triclinic C13H9N3O6S2 [P-1]; ML-r2SCAN+rVV10; conduction-band effective mass 7.3 m₀